Surrogate-model predictions (not simulated directly).

When Nb4Ge3 (P-31m) is calculated with ML-DFT (r2SCAN), the predicted band gap is 0.00 eV.
When Pt4Zn3Al (P4/mmm) is calculated with ML-DFT (r2SCAN), the predicted band gap is 0.00 eV.
We ran ML-TASK on tetragonal CuMn2GaS4 (I-42m, no. 121) and found that its predicted band gap is 2.22 eV.
When orthorhombic Ca3Y2MnBiB7 (Cmm2, no. 35) is calculated with ML-r2SCAN+rVV10, the predicted band gap is 0.00 eV.